Properties predicted by machine learning (not first-principles results)

ML-r2SCAN meta-GGA run on Pt3Al [R-3m] finished: unscreened Drude plasma energy = 5.14 eV
ML-r2SCAN meta-GGA run on trigonal Fe3Cu2Ni4 [P-31m] finished: unscreened Drude plasma energy = 6.35 eV
ML-r2SCAN meta-GGA run on NbPdIr [Cmcm] finished: unscreened Drude plasma energy = 4.24 eV
ML-r2SCAN meta-GGA run on rhombohedral Al3In4Cu9Si2 [R-3m] finished: unscreened Drude plasma energy = 6.31 eV
ML-r2SCAN meta-GGA run on monoclinic Ba3Au2Ge2 [C2/m] finished: unscreened Drude plasma energy = 2.43 eV
ML-r2SCAN meta-GGA run on tetragonal Sc2Ba [I4/mcm] finished: unscreened Drude plasma energy = 2.17 eV
ML-r2SCAN meta-GGA run on rhombohedral La2Ni3Au [R-3m] finished: unscreened Drude plasma energy = 3.62 eV
ML-r2SCAN meta-GGA run on tetragonal HfPt6Ag [P4/mmm] finished: unscreened Drude plasma energy = 5.13 eV
ML-r2SCAN meta-GGA run on Mg8IrNi2 [P21/c] finished: unscreened Drude plasma energy = 4.19 eV
ML-r2SCAN meta-GGA run on orthorhombic Sr2Sc3Zn4Si7Ru2 [Fdd2] finished: unscreened Drude plasma energy = 2.35 eV
ML-r2SCAN meta-GGA run on Sc2MgFeCo4B2 [P4/mbm] finished: unscreened Drude plasma energy = 2.34 eV
ML-r²SCAN+rVV10 run on monoclinic La4BiTe2Se [P2/m] finished: unscreened Drude plasma energy = 3.24 eV
ML-r2SCAN meta-GGA run on tetragonal Co4LiAl [P4/mmm] finished: unscreened Drude plasma energy = 5.52 eV
ML-r2SCAN meta-GGA run on NbPtAl [Imma] finished: unscreened Drude plasma energy = 3.79 eV
ML-r2SCAN meta-GGA run on monoclinic La5ZrN6 [C2/m] finished: unscreened Drude plasma energy = 3.13 eV
ML-r2SCAN meta-GGA run on tetragonal CaIn2Al2 [P4/mbm] finished: unscreened Drude plasma energy = 5.92 eV